Rough figures, taken from calculations and perturbed at random.

The value we adopt for the approximate r²SCAN GB segregation free energy of Sb in Al at 400 K is -0.7 eV.
The entry for vacancy-mediated vanadium diffusion on the silver sublattice in fcc Ag records the approximate r²SCAN energy required to form a vacancy as about 0.9 eV.
For reference, the approximate r²SCAN (-2/-3) thermodynamic transition level above the valence band edge for an oxygen–silicon divacancy in HfSiO₄ (No. 141) (remark: v_O–v_Si can rearrange into a lower defect) is about 5.0 eV.
The value we adopt for the approximate r²SCAN solute-vacancy binding energy (positive = attractive) of Vac_W-mediated Mo_W diffusion in bcc W is 0.1 eV.
If approximate r²SCAN is used for Vac_O-mediated N_O diffusion in zircon-type HfSiO₄ (charge state +1) (remark: In r2SCAN a form with the empty site further from the guest, or the host further rearranged, lies up to 0.4 eV below the lowest compact form), the resulting migration barrier Em in the [1 0 0] direction is 2.3 eV.
As for a complex of a boron atom occupying a gallium lattice site and a gallium vacancy defect in zinc-blende GaAs (remark: B_Ga–v_Ga can rearrange into a lower defect), the (-2/-3) thermodynamic transition level above the valence band edge with approximate r²SCAN comes out at about 0.70 eV.
We report the approximate HSE06 pairing energy for neutral defects (positive = bound) for a complex of a carbon atom occupying an oxygen lattice site and an oxygen vacancy defect in m-HfO₂ as 3.72 eV.
Note that the approximate r²SCAN diffusion barrier in the (2 0 -1) plane (upper limit) for Vac_Ga-mediated Ca_Ga diffusion in β-Ga₂O₃ (charge state -4) (remark: The guest and the vacancy have formal charges of one sign, so they may repel, and be kept together only by the definition; In r2SCAN a form with the empty site further from the guest, or the host further rearranged, lies up to 0.5 eV below the lowest compact form; The r2SCAN search in 90 sites also met a path whose top is at only about 1.8 eV) is 2.54 eV.
Result for TiSb2 on CdS(0001) (remark: this method failed its lab check), approximate r2SCAN with HSE06 band edges level, n-type Schottky barrier: -0.4 eV.
If you need the pairing energy for neutral defects (positive = bound) for a complex of a calcium atom occupying a hafnium lattice site and a lutetium atom occupying a hafnium lattice site in monoclinic HfO₂ (No. 14) (remark: the host may rearrange around Ca_Hf–Lu_Hf(0); the host may rearrange around Ca_Hf(0)), approximate HSE06 gives about 1.08 eV.
The short answer is that the approximate HSE06 + spin-orbit coupling conduction band offset of the second layer with respect to the first layer for the junction between GaSb and InAlSb (6.25% In) on a (110) GaSb substrate is 0.38 eV.
With approximate HSE06, the E_seg (relative to bulk GaN) for scandium sitting on aluminum or gallium sites where the AlN layer meets the underlying GaN(0001) (2.85×10¹⁴ atoms/cm²) is -0.11 eV.
Approximate HSE06 predicts the metastable (-2/-3) thermodynamic transition level above the valence band edge for F on O's site next to a vacancy of O in HfO2 (Pca21) to be about 4.9 eV.
